Surrogate-model predictions for materials that may not exist (not simulated directly).

Within ML-r²SCAN, Cu3SnP7 (No. 11) (absolute temperature 300 K) is found to have a lattice thermal conductivity of 3.38 W/m-K.
Ho2Fe3Al (No. 166) was studied in ML-r²SCAN (remark: 4f moments left out), where its magnetization M equals 0.000 Bohr magnetons per atom.
Within ML-r²SCAN shifted to the HSE06 gap, Sm3ZnGaS7 (No. 173) is found to have a static refractive index n(0) of 2.50.
Mg3Ga2Ni15Ag44 (Immm) was studied in ML-r²SCAN, where its largest on-site spin moment (sphere-integrated) equals 0.67 Bohr magnetons.
FeCo5Zn6 (No. 176) was studied in ML-r²SCAN, where its electronic density of states at the Fermi level N(E_F) equals 0.444 per eV per atom.
La8MnNiS12O2 (No. 186) was studied in ML-r²SCAN and HSE06, where its maximum effective transverse piezoelectric coefficient e_31,f equals 0.55 C m⁻².
The H interstitial (H(i)) in TiOS (No. 14) was studied in ML-r²SCAN with HSE06 band edges (remark: further charges may be stable), where its E_CBM - E(1+/0) equals 0.08 eV.
C24H24MnN6O10 (P-1) was studied in ML-r²SCAN+rVV10 shifted to the HSE06 gap, where its static refractive index n(0) equals 1.75.
Ni5AlAs (P4/mmm) was studied in ML-r²SCAN, where its imaginary part of the dielectric constant due to interband transitions at 1.5 eV equals 44.6.
PuAl11ZnPd3 (No. 155) was studied in ML-r²SCAN, where its crystallographic density D_x equals 5.66 g cm⁻³.
Fm-3m Pt(111) on Cmcm ZrSi2(001) was studied in ML-r²SCAN+rVV10, where its shortest interatomic distance across the interface equals 2.25 angstrom.
Within ML-r²SCAN, Sr3Cd2O5 (No. 36) is found to have an estimated min. direct gap of 1.69 eV.
the ZnO(10-10)/Zr3GeO8(101) interface was studied in ML-r²SCAN+rVV10, where its shortest interatomic distance across the interface equals 1.95 angstrom.
MgGa5SnPd2Au5 (No. 8) was studied in ML-r²SCAN, where its optical absorption per unit volume of a small spherical particle in water between 700 and 1350 nm equals 2.85 μm²/μm³.
Within ML-r²SCAN+rVV10 with HSE06 band edges, a Hg-on-Se antisite defect (Hg(Se)) in MgZnHg8Se5S5 (No. 4) (defect formation energy minimized over growth conditions) (remark: further charges may be stable) is found to have a defect formation energy at the valence band maximum (q = +2) of -0.43 eV.
Sm3Ag3Bi4P2Se18 (No. 123) was studied in ML-r²SCAN+rVV10, where its lower limit of lattice thermal conductivity equals 0.409 W/m-K.